Provenance: each value below was estimated by a machine-learned model emulating the named method, and none was calculated or measured. Some random noise has been added.

The surrogate DFT-r2SCAN functional places the work of separation (relaxed, with the impurity staying on whichever surface gives the lower energy) for CuPd (110) on PtCoO<sub>2</sub> (01-12) (delafossite structure) with chromium at 0.38 monolayer coverage trapped beneath the film (remark: not checked against measurements) at 2.1 J m⁻².
Density functional theory with surrogate DFT-r2SCAN puts the film-substrate work of separation (including relaxation, with the impurity remaining on the surface where it is more stable) for a layer of Bi (0001) on a substrate of Mo-terminated MoB<sub>2</sub> (0001) (rhombohedral MoB<sub>2</sub> structure) with an amount of fluorine equivalent to 1.00 ML sandwiched between them (remark: not checked against measurements) at about 0.6 J m⁻².
For Ta (110)/LiYF<sub>4</sub> (101) (scheelite structure) with nitrogen at a coverage of 0.33 ML between film and substrate (remark: this method failed a lab check: a work of adhesion's change between two substrates), the work of separation after relaxation expected from surrogate r2SCAN+rVV10 is 0.4 J m⁻².
Within the surrogate DFT-r2SCAN approximation, the relaxed film-substrate work of separation for Nb (110) in contact with Ti<sub>2</sub>N (111) (anti-rutile structure) across an interface containing zirconium at 7.8 atoms per nm² (remark: not checked against measurements) takes the value 2.6 J m⁻².
In the case of Ti<sub>2</sub>N (111) (anti-rutile structure) covered first with 5.2 hydrogen atoms per square nanometre and then with W (110) (remark: this method has passed no lab check, and failed one on pairs that react), the work of separation from surrogate r2SCAN+rVV10 is 3.0 J m⁻².
Applied to the Ag (111)/VSi<sub>2</sub> (11-21) (C40 structure) interface with sulfur at an areal density of 11.4 nm^-2 (remark: not checked against measurements), surrogate DFT-r2SCAN gives the relaxed work of separation as 0.6 J m⁻².
